Output of a DFT surrogate for known or invented materials.

Interstitial yttrium ($\mathrm{Y_{i}}$) diffusion in YV$_3$O$_9$ [P2$_1$/m] (ion charge: 3, path: the easiest) was studied in ML-HSE06 on a learned potential's paths, where its diffusion energy barrier equals 2.1 eV. Within ML-r2SCAN+U+rVV10, Mg$_3$VCl$_8$ [R$\bar{3}$m] is found to have a conduction-band effective mass of 4 mₑ.